Estimated by a model fitted to DFT

{"compound": "baddeleyite (ZrO2)", "system": "extra Li atom between lattice sites adjacent to Hf occupying one Zr site", "method": "ML-HSE06", "remark": "shallow levels aren't counted", "+1/-1 level relative to the VBM [eV]": 5.06}
{"compound": "4H-SiC", "system": "Ge substituting for Si with substitutional Be on the C site as its nearest neighbour", "method": "surrogate HSE06", "remark": "shallow levels aren't counted", "transition level above valence band (+1/0) [eV]": 0.42}